Q: What does ML-r2SCAN+SOC give for Ba2CoO2N [R-3m]?
A: The r2SCAN+SOC band gap is 0.89 eV.

Q: What does ML-r2SCAN+SOC give for TlRhCl6 [C2, No. 5]?
A: The r2SCAN+SOC band gap is 1.70 eV.

Q: What does ML-r2SCAN+SOC give for NaLi3TcO4 [I41/a, No. 88]?
A: The r2SCAN+SOC band gap is 1.70 eV.

Q: What does ML-r2SCAN+SOC give for B3SbPNO8 [P-1, No. 2]?
A: The r2SCAN+SOC band gap is 4.07 eV.